Approximate values from a learned model for possibly hypothetical materials (not calculations).

ML-r²SCAN + spin-orbit coupling gives CdTa2F12 [P-1] a valence-band spin-splitting constant of 0.0000 eV Å.

ML-DFT-r2SCAN gives Ga5 Ru3 S3 Si1 [No. 143] a modulus of hydrostatic compression of 119 GPa.

ML-DFT-r2SCAN predicts that Ga6 Pd2 Pt1 [No. 71] has a ħω_p,min of 6.60 eV.

ML-DFT-r2SCAN gives Fe2 Hf3 Mn1 [No. 123] an imaginary dielectric function ε_2(633 nm) of 18.9.